monoclinic CuSi23O48 [C2, monoclinic]
functional: ML-DFT (r2SCAN)
hole effective mass m_h*: 14 m₀

Ag3SbS3 [R3c]
functional: ML-DFT (r2SCAN)
hole effective mass m_h*: 0.5 m₀

triclinic Y5W4Mo2O26 [P1, triclinic]
functional: ML-r²SCAN+U
hole effective mass m_h*: 19 m₀

hexagonal GdZn3P3 [P6_3/mmc, hexagonal]
functional: ML-DFT (r2SCAN)
hole effective mass m_h*: 0.4 m₀

monoclinic TlSr2(SO4)2(OH)·H2O [Cm, monoclinic]
functional: ML-DFT (r2SCAN)
hole effective mass m_h*: 5 m₀

Ca2InTaO6 [C2/m]
functional: ML-DFT (r2SCAN)
hole effective mass m_h*: 2.4 m₀

triclinic C14H6N2S4 [P-1, triclinic]
functional: ML-r²SCAN+rVV10
hole effective mass m_h*: 4 m₀

trigonal La6FePb2S14 [P3, trigonal]
functional: ML-DFT (r2SCAN)
hole effective mass m_h*: 9 m₀